ML-r²SCAN gives MnZn5Cu4NiPd7 (P4/m) a 450 nm reflectance of 55.1 %.
ML-r²SCAN predicts that Y3MnNi2In3 (P-62m, hexagonal) has a plasmonic figure of merit −ε′/ε″ at 633 nm of 0.04.
ML-r²SCAN predicts that Hf2ScNi6Al9 (P6/mmm, hexagonal) has a D(EF) of 0.411 per eV per atom.
ML-r²SCAN gives LaPd4Cu (P-6m2, hexagonal) a second-order elastic constant C44 of 43.6 GPa.